Ca3Mg15MnIn6Fe2 in P4mm
functional: ML-r²SCAN
plasma frequency: 3.41 eV

cubic copper iron oxide CuFe$_2$O$_4$ in Fd-3m, no. 227, vacancy-mediated O self-diffusion, ion charge: -2, path: the easiest
functional: ML-r²SCAN on a learned potential's paths
migration barrier: 0.84 eV

amorphous As36S43Sb21
functional: an ML model of a learned potential
density: 3.93 g/cm³

Sr2ScRuO6 in R-3m
functional: ML-r²SCAN
formation energy: -2.72 eV/atom

CaSb2O6 in C2/m, Si on Sb's site, in the growth that favours it most
functional: ML-r²SCAN with HSE06 band edges
remark: further charges may be stable
formation energy with Fermi level in mid gap: 2.36 eV

orthorhombic B3 C1 Nb3 Re1 Zn1 in Imm2, no. 44
functional: ML-r²SCAN
bulk modulus: 273 GPa

Pt5Ga3 on Si(111)
functional: ML-r²SCAN
interface energy: -0.35 J/m²

BaO$_2$H$_2$(10-1) with a TlBiS$_2$(0001) overlayer
functional: ML-r²SCAN+rVV10
remark: this method failed a lab check
work of separation: 0.43 J/m²

amorphous Ge$_{29}$Sb$_{12}$Se$_{43}$Si$_{16}$
functional: ML-r²SCAN+rVV10
remark: a learned potential made the glass
Young's modulus: 29.3 GPa

In$_{0.125}$Al$_{0.6875}$Ga$_{0.1875}$N/Al$_{0.875}$Ga$_{0.125}$N heterojunction (substrate: ZnO(0001))
functional: ML-HSE06+SOC
remark: this method failed a lab check
hole barrier from the first layer into the second: 0.08 eV

amorphous SiO$_2$/HfO$_2$ stack with an oxide layer whose cations are 75% beryllium and 25% germanium
functional: ML-r²SCAN
remark: a learned potential made the glass; this method failed a lab check; the HfO2 is largely crystalline
threshold shift: 0.133 V

tetragonal Gd$_2$AuCu intermetallic in P4mm, no. 99
functional: ML-r²SCAN
bulk modulus: 73 GPa

triclinic C$_{22}$H$_4$Cl$_8$O$_2$ in P-1, no. 2
functional: ML-r²SCAN+rVV10
electron effective mass: 4.3 m_e

MgGaO3 in Pna21
functional: ML-r²SCAN+U
formation energy: -2.21 eV/atom

cubic Li2 Na4 Sn3 Sr3 Te12 in Ia-3, no. 206, neutral vacant Sn site, Sn-rich limit
functional: ML-r²SCAN+rVV10
formation energy: 2.47 eV

trigonal lanthanum oxide La$_2$O$_3$ in P-3m1, no. 164, S-on-O substitution
functional: ML-PBE0
remark: further charges may be stable
transition level above valence band (0/-1): 5.27 eV

rhombohedral Fe3 O24 P6 Sn2 Te1 in R3, no. 146
functional: ML-r²SCAN+U
bulk modulus: 82 GPa

MgZn2Be2Te5 in R3m, at 300 K
functional: ML-r²SCAN+rVV10
isotopically pure lattice thermal conductivity: 14.6 W/(m K)

monoclinic I48 Sb15 Y1(20-1) surface in Cm, no. 8
functional: ML-r²SCAN+rVV10
surface energy: 0.15 J/m2

W(110) on top of TaN-terminated Ta$_2$N(−12−11)
functional: ML-r²SCAN+rVV10
remark: this method failed a lab check
work of separation: 4.94 J/m²

cubic C1 Ni1 O12 W3 in P2$_1$3, no. 198
functional: ML-HSE
estimated band gap: 4.99 eV

amorphous Ge$_{52}$Sn$_4$Te$_{44}$
functional: ML-r²SCAN with HSE06's shift
remark: a learned potential made the glass; this method failed a lab check
estimated Tauc gap: 0.30 eV

rhombohedral ordered In$_{0.5}$Al$_{0.5}$Sb in R3m, no. 160, Mg-on-Al substitution, growth conditions most conducive to defect formation
functional: ML-r²SCAN+rVV10 with HSE06 band edges
remark: further charges may be stable
formation energy with Fermi level in mid gap: 0.01 eV

orthorhombic Ge1 O2 in Pbcn, no. 60, vacancy-mediated O self-diffusion, path: the easiest
functional: ML-r²SCAN on a learned potential's paths
migration barrier: 1.50 eV

Zn4O3Se in P-43m
functional: ML-r²SCAN+rVV10
estimated band gap: 0.87 eV

tetragonal cadmium zinc nitride Cd$_2$ZnN$_2$ in I4$_1$/acd, no. 142
functional: ML-r²SCAN+rVV10
formation energy: 0.15 eV/atom

monoclinic rubidium lithium protactinium selenide Rb$_2$LiPaSe$_4$ in P2/m, no. 10
functional: ML-HSE
estimated band gap: 2.21 eV

trigonal Ca1 O6 Te1 Ti1 in P312, no. 149, Cl-on-O substitution, growth conditions most conducive to defect formation
functional: ML-r²SCAN with HSE06 band edges
remark: further charges may be stable
formation energy with Fermi level in mid gap: 1.29 eV

rhombohedral Al1 Cd1 P1 Se1 in R3m, no. 160, C-on-P substitution
functional: ML-HSE
remark: further charges may be stable
transition level above valence band (0/-1): 0.09 eV

Y3Rh7P2 in Cmmm
functional: ML-r²SCAN
estimated band gap: 0.00 eV

Ba6Zn23 in Fm-3m
functional: ML-r²SCAN, quasi-harmonic to first order
mean linear thermal expansion at 300 K by r2SCAN: 22.9 10⁻⁶/K

monoclinic O28 Os1 Si7 Y8(001) surface in Cm, no. 8
functional: ML-r²SCAN
adsorption energy of Cl by r2SCAN: -1.27 eV